Estimated by a model fitted to DFT

{"compound": "Ge4As2Te7 (0001) on V2O5 (001)", "method": "surrogate r2SCAN+rVV10", "ideal work of separation (W_sep) [J m⁻²]": 0.4}
{"compound": "RuAl (110)/B-terminated ScB2 (0001) stack", "method": "surrogate r2SCAN+rVV10", "remark": "this method has passed no lab check, and failed one on pairs that react", "separation work [J m⁻²]": 5.1}
{"compound": "MoB2 (10-11) on Ti3B4 (001)", "method": "surrogate r2SCAN+rVV10", "ideal work of separation (W_sep) [J m⁻²]": 4.9}
{"compound": "monoclinic MoO2 (100) on TiRu (111)", "method": "surrogate r2SCAN+rVV10", "ideal work of separation (W_sep) [J m⁻²]": 3.1}
{"compound": "ScGe2 (021) on Au (110)", "method": "surrogate r2SCAN+rVV10", "ideal work of separation (W_sep) [J m⁻²]": 2.4}
{"compound": "Ni3C (01-12) on Mo5Ge3 (110)", "method": "surrogate r2SCAN+rVV10", "ideal work of separation (W_sep) [J m⁻²]": 4.2}
{"compound": "AlN (11-20) on YScO3 (110)", "method": "surrogate r2SCAN+rVV10", "ideal work of separation (W_sep) [J m⁻²]": 2.7}
{"compound": "MgB2 (10-11) on Co2Si (001)", "method": "surrogate r2SCAN+rVV10", "ideal work of separation (W_sep) [J m⁻²]": 3.2}
{"compound": "Ti3Al (10-10) on Cu2HgSiTe4 (110)", "method": "surrogate r2SCAN+rVV10", "remark": "this method failed a lab check: work of separation", "ideal work of separation (W_sep) [J m⁻²]": 2.9}
{"compound": "FePt (001) on MgAs4 (100)", "method": "surrogate r2SCAN+rVV10", "remark": "this method failed a lab check: work of separation", "ideal work of separation (W_sep) [J m⁻²]": 3.3}
{"compound": "HfGe2 (010) on BiCuS2 (100)", "method": "surrogate r2SCAN+rVV10", "remark": "this method failed a lab check: work of separation", "ideal work of separation (W_sep) [J m⁻²]": 1.9}
{"compound": "HoTe (100) on BeF2 (10-11)", "method": "surrogate r2SCAN+rVV10", "remark": "this method failed a lab check: work of separation", "ideal work of separation (W_sep) [J m⁻²]": 0.8}